Rough figures, taken from calculations and perturbed at random

approximate r2SCAN run on β-Ga2O3, Zn_Ga bound to a nearest-neighbour Ga vacancy with charge -4 (remark: The guest and the vacancy have formal charges of one sign, so they may repel, and be kept together only by the definition) finished: rate-limiting migration barrier (along [0 0 1]) = 1.6 eV
approximate r2SCAN run on BeO (space group P63mc), interstitial C diffusion, wurtzite, charge -2 finished: hopping barrier for long-range diffusion (in all three dimensions) = 1.5 eV
approximate HSE06 run on wurtzite ZnO, Br interstitial in the +1 charge state (remark: In r2SCAN a form with the displaced host atom further from the guest, or the host further rearranged, lies up to 0.2 eV below the lowest compact form) finished: long-range migration barrier (within the (0 0 1) plane) = 0.73 eV
approximate r2SCAN run on zircon, ZrSiO4, interstitial La in charge state +3 (remark: In r2SCAN a form with the displaced host atom further from the guest, or the host further rearranged, lies up to 0.2 eV below the lowest compact form) finished: migration enthalpy (along [0 0 1]) = 2.03 eV